Properties predicted by machine learning:

With ML-r2SCAN shifted to the HSE06 gap, we obtain for YSnNbO6 (P2_1/c, monoclinic) an estimated onset–gap separation (E_onset − E_gap) of 0.199 eV.
With ML-r2SCAN shifted to the HSE06 gap, we obtain for HAg(NO3)2 (C2/c, monoclinic) an estimated onset–gap separation (E_onset − E_gap) of 0.113 eV.
With ML-r2SCAN+U shifted to the HSE06 gap, we obtain for As3P6O17 (P1, triclinic) an estimated onset–gap separation (E_onset − E_gap) of 0.060 eV.
With ML-r2SCAN+rVV10 shifted to the HSE06 gap, we obtain for KY6PdAuI12 (P21) an estimated onset–gap separation (E_onset − E_gap) of 0.134 eV.
Calculations on Rb2BaPuSe4 (P2/m, monoclinic) with ML-r2SCAN+rVV10 shifted to the HSE06 gap yield an estimated onset–gap separation (E_onset − E_gap) of 0.242 eV.
Calculations on Bi3BSe6 (Cmc2_1, orthorhombic) with ML-r2SCAN shifted to the HSE06 gap yield an estimated onset–gap separation (E_onset − E_gap) of 0.231 eV.
Calculations on K2Mo4O13 (C2/m, monoclinic) with ML-r2SCAN shifted to the HSE06 gap yield an estimated onset–gap separation (E_onset − E_gap) of 0.201 eV.
With ML-r2SCAN+rVV10 shifted to the HSE06 gap, we obtain for Ca3Cd2Cu2Sb4 (P-3m1, trigonal) an estimated onset–gap separation (E_onset − E_gap) of 0.957 eV.
Calculations on Bi6SnSe10 (R-3m, rhombohedral) with ML-r2SCAN+rVV10 shifted to the HSE06 gap yield an estimated onset–gap separation (E_onset − E_gap) of 0.440 eV.
With ML-r2SCAN+rVV10 shifted to the HSE06 gap, we obtain for C8H7Br3N2O3 (P-1, triclinic) an estimated onset–gap separation (E_onset − E_gap) of 0.087 eV.
With ML-r2SCAN+rVV10 shifted to the HSE06 gap, we obtain for Ge(SeO4)2 (C2/m) an estimated onset–gap separation (E_onset − E_gap) of 0.524 eV.
Calculations on Mn7Nb10H16Se7S2O8 (P2_1/c, monoclinic) with ML-r2SCAN+rVV10 shifted to the HSE06 gap yield an estimated onset–gap separation (E_onset − E_gap) of 0.277 eV.